1. Sc5CdAl3 [P63/mcm, #193]: ML-r²SCAN bulk modulus divided by modulus of rigidity 1.45
2. Ba2Nb2O7 [C2/m, #12]: ML-r²SCAN bulk modulus divided by modulus of rigidity 3.88
3. Ba6Sr4Y5Zn5 [P4/mmm, #123]: ML-r²SCAN bulk modulus divided by modulus of rigidity 1.72
4. Ge3Ir3O4 [P21/m, #11]: ML-r²SCAN bulk modulus divided by modulus of rigidity 2.14
5. BaAg6Sn2 [R-3m]: ML-r2SCAN+rVV10 bulk modulus divided by modulus of rigidity 3.34
6. MgSn(NO3)2 [R-3]: ML-r²SCAN bulk modulus divided by modulus of rigidity 1.91
7. BaMn(PO4)2 [P-3m1, #164]: ML-r2SCAN+U bulk modulus divided by modulus of rigidity 1.68
8. Mg2NiAg [P4/mmm, #123]: ML-r²SCAN bulk modulus divided by modulus of rigidity 2.21
9. Cd5Zn [P312]: ML-r²SCAN bulk modulus divided by modulus of rigidity 3.49
10. Al2Co3Sn2 [R3m, #160]: ML-r²SCAN bulk modulus divided by modulus of rigidity 1.67
11. SrAs2O6 [P-31m, #162]: ML-r²SCAN bulk modulus divided by modulus of rigidity 1.97
12. Y2VIr4Si3 [P-4m2, #115]: ML-r²SCAN bulk modulus divided by modulus of rigidity 2.70